amorphous Si79Mg11Tb10 oxynitride with 10% N was studied in an ML model of a learned potential, where its density (d) equals 2.8 g/cm^3.
Within ML-r²SCAN, a largely disordered AgMo gate electrode on a-ZrO2 (remark: a learned potential made the glass) is found to have an unrelaxed interfacial separation energy per unit area of 1.5 J m⁻².
Within ML-HSE06, Cu5Mg3O16Pt4 (space group No. 3) is found to have a predicted band gap of 2.7 eV.
Within ML-PBEsol, URh3B (space group Pm-3m) is found to have a ρ(300 K) of 38 micro-ohm cm.
Within ML-HSE06, the V_S defect in Cs3CuS4SeW (space group No. 11) (remark: further charges may be stable) is found to have a (0/-1) acceptor level above the valence band of 2.1 eV.
Within ML-r2SCAN+rVV10, Br5Ge3H4O5 (space group No. 9) is found to have a modulus of rigidity of 6 GPa.
The V_Sr^0 defect in Ge3SrTa (space group No. 194) (Sr-rich) was studied in ML-r²SCAN, where its formation energy E_f equals 2.9 eV.
Within ML-r²SCAN, a film of Mo2S3 on AlSb(110) is found to have an interfacial energy of 0.2 J m⁻².
Within ML-r²SCAN, amorphous Zn53Fe44Sn3 oxide (remark: a learned potential made the glass) is found to have a static relative permittivity of 14.
The (010) surface of Nb3Zr4 (space group Pnnm) was studied in ML-r2SCAN+rVV10, where its WF equals 3.9 eV.
Within ML-HSE06 with spin–orbit coupling, the InAs/Cd0.6875Mg0.3125S0.625Se0.375 heterojunction, pseudomorphic on Zn0.125Mg0.875Se(001) (remark: this method failed a lab check) is found to have a VBO (InAs − Cd0.6875Mg0.3125S0.625Se0.375) of 1.5 eV.
A dilute Sr solute in Cu (space group Fm-3m) was studied in ML-r²SCAN, where its heat of solution with respect to the pure elemental solute equals 3.0 eV.
Within ML-r²SCAN, Ca2Sc21Zn22Ir17Pd7 (space group P-62m) is found to have a free-carrier plasma frequency of 2.6 eV.
Within ML-r2SCAN+rVV10 with HSE06 band edges, 1L-MoSSe (Se side down) in contact with IrO2(110) (remark: this method failed a lab check) is found to have a Φ_Bn of 1.7 eV.
the (110) LaSn2 surface (space group No. 74) was studied in ML-r²SCAN, where its WF equals 3.7 eV.
the (023) BeC2Hf4 surface (space group No. 63) was studied in ML-r²SCAN, where its surface energy σ equals 2.3 J m⁻².
Within ML-HSE06, the F_O defect in barium orthosilicate (space group No. 62) (remark: further charges may be stable) is found to have a (+1/0) donor level above the valence band of 5.2 eV.
melt-quenched amorphous Se-Ge-Si-As (25 at.% Ge, 15 at.% Si and 3 at.% As, balance Se) was studied in ML-r2SCAN+rVV10 (remark: a learned potential made the glass), where its E equals 20 GPa.
Within ML-r2SCAN+U, Sr3SbCrO6 (space group Cmcm) is found to have a bulk modulus B of 113 GPa.
Within ML-r²SCAN, AgGa2Se6TlZn2 (space group No. 23) (temperature: 300) is found to have a directionally averaged lattice thermal conductivity κ_l at 300 K for a monoisotopic composition (Peierls–Boltzmann equation, r2SCAN) of 0.5 W m-1 K-1.
Within ML-r²SCAN, melt-quenched amorphous hafnium zirconium tantalum aluminum oxide (Zr/(Hf+Zr+Ta+Al) = 0.29, Ta/(Hf+Zr+Ta+Al) = 0.15, Al/(Hf+Zr+Ta+Al) = 0.06) (remark: a learned potential made the glass) is found to have a static relative permittivity of 20.
amorphous Y61Mo23Hf8Te8 oxide was studied in ML-r²SCAN (remark: a learned potential made the glass), where its static relative permittivity equals 18.
bilayer TlSnS3 was studied in ML-r2SCAN+rVV10 (remark: this method failed a lab check), where its ideal work of separation equals 0.31 J m⁻².
amorphous SiO2/HfO2 with a mixed-oxide dipole layer (50% Ra, 50% Yb) was studied in ML-r²SCAN (remark: a learned potential made the glass; this method failed a lab check; the HfO2 is largely crystalline), where its V_th shift equals -0.77 V.